Approximate values: calculated results with some random noise added.

Question: For the Si0.625Ge0.3125Sn0.0625/Si interface, (001) orientation, at the in-plane lattice constant of Si, what is the electron barrier from the first layer into the second in approximate HSE06 + SOC? Answer: about 0.01 eV.
Here the electron barrier from the first layer into the second for the InSb0.5625As0.4375/Ga0.375In0.625Sb interface, (110) orientation, at the in-plane lattice constant of In0.625Ga0.375Sb (remark: a layer has next to no gap) is given by approximate HSE06 + SOC as about 0.53 eV.
For a system consisting of the Ga0.75Al0.25P/Ga0.0625Al0.9375P interface, (001) orientation, at the in-plane lattice constant of Al0.75Ga0.25P, the approximate HSE06 + SOC electron barrier from the first layer into the second is about -0.1 eV.
Applied to In0.875Ga0.125As/In0.8125Al0.1875P on InP(110), approximate HSE06 + SOC gives the electron barrier from the first layer into the second as 0.63 eV.
At the approximate HSE06 + SOC level, the electron barrier from the first layer into the second for the Ga0.5Al0.5As/Ge interface, (110) orientation, at the in-plane lattice constant of Ge (remark: this method failed a lab check: barrier for electrons) is -0.40 eV.
What does approximate HSE06 + SOC give for the electron barrier from the first layer into the second of the GaSb0.625As0.375/InP interface, (001) orientation, at the in-plane lattice constant of InP? about -0.2 eV.
The entry for the La0.5Bi0.5Sc0.25Lu0.75O3/SrSn0.25Zr0.75O3 interface, (001) orientation, at the in-plane lattice constant of SrZr0.75Sn0.25O3 (remark: this method failed a lab check: barrier for electrons) records the approximate dielectric-dependent hybrid + SOC electron barrier from the first layer into the second as about 0.86 eV.
In the case of the Al0.875Ga0.125As0.0625Sb0.9375/In0.9375Al0.0625As0.875Sb0.125 interface, (001) orientation, at the in-plane lattice constant of GaSb, the electron barrier from the first layer into the second from approximate HSE06 + SOC is -1.42 eV.
